Every entry in this file is a machine-learned estimate of what the listed functional would return, not a calculated or measured result. Some random noise has been added.

In ML-predicted HSE06, the incremental binding energy (separate cluster and interstitial minus the combined complex, all neutral) associated with one Co atom in an interstitial position trapped by the vacancy-dopant cluster B2V in silicon is about 3.31 eV.
At the ML-predicted HSE06 level, the pair stabilization energy (energy saved by combining two neutral defects into a neutral complex) for a pair of adjacent defects in SiGe (F-43m) comprising an interstitial Nb atom and the Ru_Si substitutional defect is 2.1 eV.
Note that the ML-predicted HSE06 defect-pair binding energy (all species neutral, positive for attraction) for Y at a site normally held by Ge in the first coordination shell of vanadium on the Si sublattice in SiGe, ordered as zinc blende (the real alloy is random) is 3.1 eV.
With the ML-predicted HSE06 functional, the neutral complex binding energy for substitutional Ni on the Ge site as a nearest neighbour of P substituting for Ge in Ge (Fd-3m) works out to about 2.12 eV.
In this work, the trap binding energy (last interstitial only, all species neutral, positive if trapped) for an interstitial Pt atom trapped by the Sb4V complex in germanium at the ML-predicted HSE06 level is 2.0 eV.
For a system consisting of Zr at an interstitial site trapped by the vacancy-dopant cluster Se2V in Ge, the ML-predicted HSE06 interstitial detachment energy (cost of moving the added interstitial far from the cluster, all species neutral) is 2.7 eV.
ML-predicted HSE06 puts the binding energy for interstitial vanadium paired with the Zr_i defect at nearest-neighbour distance in Ge (remark: all defects neutral) at 1.3 eV.
In ML-predicted HSE06, the neutral-interstitial binding energy associated with the Ni_i defect held at a vacancy with one Se on neighbouring lattice sites in silicon is 3.4 eV.
For a monovacancy with one Sn and one Te substituted in its first shell in germanium, the overall cluster binding energy (all species neutral, positive when more stable than the fully separated parts) expected from ML-predicted HSE06 is about 3.2 eV.
The ML-predicted HSE06 total association energy (energy released when the vacancy and all dopants come together, all species neutral) for the Mg2AlV complex in Si is about 4.81 eV.
Here the trapping energy (energy released when the neutral cluster binds one more neutral interstitial) for one Fe atom in an interstitial position attached to the vacancy-dopant cluster SV in Si (Fd-3m) is given by ML-predicted HSE06 as 3.35 eV.
Within the ML-predicted HSE06 approximation, the neutral complex binding energy for Ru on a host lattice site and Mo occupying one Si site in adjacent positions in the silicon lattice takes the value about 1.2 eV.
